Estimates for ideal, clean interfaces

With ML-r2SCAN+rVV10, we obtain for cubic Laves phase MgCu2(100) deposited on cubic YbHg(100) an interface separation energy of 2.2 J m-2. Calculations on cubic BaMoO3(111) deposited on L12 NbRh3(111) with ML-r2SCAN+rVV10 yield an interface separation energy of 4.3 J m-2. Calculations on cubic Pd3Sn(110) deposited on tetragonal zinc tin phosphide (110) with ML-r2SCAN+rVV10 (remark: this method failed a lab check: work of separation) yield an interface separation energy of 2.3 J m-2. Calculations on tetragonal tin(101) deposited on bct indium(001) with ML-r2SCAN+rVV10 yield an interface separation energy of 1 J m-2. Calculations on the interface between nickel(001) and tantalum disilicide (10−11) with ML-r2SCAN+rVV10 (remark: this method has passed no lab check, and failed one on pairs that react) yield a work of interfacial separation per unit area of 4.7 J m-2. With ML-r2SCAN+rVV10, we obtain for cubic YPt3(110) deposited on antifluorite diiridium phosphide (110) an interface separation energy of 4.4 J m-2. Calculations on I41md TaAs(103) on P63/mmc Ho(10-10) with ML-r2SCAN+rVV10 yield an interface separation energy of 3 J m-2. With ML-r2SCAN+rVV10, we obtain for monoclinic Pt3Si(10-1) deposited on tetragonal pentamolybdenum trisilicide (110) an interface separation energy of 4.2 J m-2. With ML-r2SCAN+rVV10, we obtain for cubic LaRh2(110) deposited on tetragonal NbPd3(101) an interface separation energy of 4.1 J m-2. With ML-r2SCAN+rVV10, we obtain for tetragonal NbPd3(001) deposited on B2 LiTl(100) an interface separation energy of 2.2 J m-2. Calculations on the interface between scandium(0001) and B-terminated niobium diboride (0001) with ML-r2SCAN+rVV10 (remark: this method has passed no lab check, and failed one on pairs that react) yield a work of interfacial separation per unit area of 6.6 J m-2. With ML-r2SCAN+rVV10, we obtain for tetragonal NbPd3(112) deposited on orthorhombic palladium monogermanide (011) an interface separation energy of 2.8 J m-2. With ML-r2SCAN+rVV10, we obtain for cubic antiperovskite Ca3PN(100) deposited on orthorhombic SrCaGe(100) an interface separation energy of 1.3 J m-2. With ML-r2SCAN+rVV10, we obtain for hexagonal LaCu2(10-11) deposited on tetragonal Pt3Ge(112) an interface separation energy of 3.4 J m-2. With ML-r2SCAN+rVV10, we obtain for P42/mnm MoO2(101) on P63/mmc LiO(11-20) (remark: this method failed a lab check: work of separation) an interface separation energy of 1.9 J m-2. With ML-r2SCAN+rVV10, we obtain for hexagonal silver cobalt oxide (0001) deposited on rhombohedral CaPdF6(01-12) an interface separation energy of 1.4 J m-2.